compound	space group	case	functional	result
HfPdPtIr	F-43m, #216	(Pd_Pt + Pt_Pd) defect complex, charge: 0	ML-r2SCAN	energy to exchange two nearby atoms -0.08 eV
Y3Ti4Ga7	C2/m, #12	(11-2)-oriented surface	ML-r²SCAN+rVV10	work function 3.95 eV